Calculated results with some random noise added

## wurtzite GaN, single Ga vacancy next to substitutional Fe on the Ga site
approximate HSE06 results
-2/-3 thermodynamic level below the CBM: 1.31 eV

## monoclinic HfO2 (space group P21/c), Y_Hf-H_i complex
approximate HSE06 results
energy of the 0/-2 transition below the conduction band bottom: 1.11 eV

## ZB InP, C_P-Zn_In complex
approximate HSE06 results
remark: C_P–Zn_In(+2) can rearrange into a lower defect; the host may rearrange around C_P–Zn_In(+2)
+2/-1 thermodynamic level below the CBM: 0.97 eV

## 2H-MoS2 (space group P63/mmc), complex of chlorine substituting for sulfur and a molybdenum vacancy
approximate HSE06 results
remark: Cl_S–v_Mo(-3) may not be converged
-2/-3 thermodynamic level below the CBM: -0.57 eV

## β-Ga2O3, complex of lithium substituting for gallium and nitrogen in place of one oxygen atom
approximate HSE06 results
+1/0 thermodynamic level below the CBM: 1.66 eV

## α-quartz SiO2, nearest-neighbour pair of the Na interstitial and the Mg_Si substitutional defect
approximate HSE06 results
remark: the host may rearrange around Mg_Si–Na_i(-3); Mg_Si–Na_i(-3) may not be converged; at or just beyond a band edge in HSE06
-1/-3 transition level relative to the CBM (downward): -0.08 eV